# Output of a DFT surrogate for real and hypothetical materials (not simulated directly)

When ZnSnO2 (space group P21/c) (absolute temperature 300 K) is calculated with ML-r²SCAN, the isotopically pure lattice thermal conductivity is 2.52 W/(m K).
We ran ML-r²SCAN on Zn3Re2MoRh6 (space group P1) and found that its bulk modulus is 247 GPa.
We ran ML-r²SCAN on the AlGaN2(0001)–Y2Au interface and found that its interface energy is -0.10 J/m².
We ran ML-r2SCAN+rVV10 on the (001) surface plane of Be3In2Te6 (space group C2) and found that its surface energy is 0.55 J/m².
We ran ML-r²SCAN on a-SiO2/(Po,Ta)O_x/a-HfO2 (Po:Ta = 75:25 in the interlayer) (remark: a learned potential made the glass; this method failed a lab check; the HfO2 is largely crystalline) and found that its threshold shift is -0.865 V.
When the ZnSe–GaSb heterointerface, coherently strained to (110)-oriented In0.269Ga0.731As is calculated with ML-HSE06 + spin-orbit coupling (remark: this method failed a lab check), the electron barrier from the first layer into the second is 0.15 eV.
We ran ML-r²SCAN on a-SiO2/(In,Nd)O_x/a-HfO2 (In:Nd = 50:50 in the interlayer) (remark: a learned potential made the glass; this method failed a lab check; the HfO2 is largely crystalline) and found that its threshold shift is -0.383 V.
When Ba21Ta2Rh7C29 (space group I4/mmm) is calculated with ML-r²SCAN, the bulk modulus is 56 GPa.
We ran ML-r²SCAN on Ba2La10Pb3O20 (space group I4/mmm) (remark: without LO-TO splitting) and found that its highest zone-center phonon frequency is 574 cm⁻¹.
When La4Ta6InSe7 (space group I4/mmm) is calculated with ML-r2SCAN+rVV10, the formation energy is -1.23 eV per atom.
We ran ML-r2SCAN with HSE06 band edges on a native O interstitial in Gd16O23 (space group P1) (in the growth environment that most promotes this defect) (remark: further charges may be stable) and found that its formation energy with Fermi level in mid gap is -0.46 eV.
We ran ML-r2SCAN+rVV10 with HSE06 band edges on Cmcm LaRh(010) on I-42d AgAlS2(110) (remark: this method failed a lab check) and found that its electron barrier is 1.03 eV.
We ran ML-r2SCAN+rVV10 on BaPb3O4 (space group P-62c) and found that its mean electron effective mass is 0.49 electron masses.
When the (100) surface plane of Ba4Sn3O10 (space group Cmce) is calculated with ML-r²SCAN, the ionization potential is 5.64 eV.
When Pd2AuHg (space group P63/mmc) is calculated with ML-r2SCAN, quasi-harmonic to first order, the mean linear thermal expansion at 300 K by r2SCAN is 16.4 10⁻⁶/K.
When glassy 85.9HfO2-9.4SiO2-3.1Lu2O3-1.6Ta2O5 (mol%) is calculated with ML-r2SCAN+rVV10 (remark: a learned potential made the glass), the density is 8.82 g/cm³.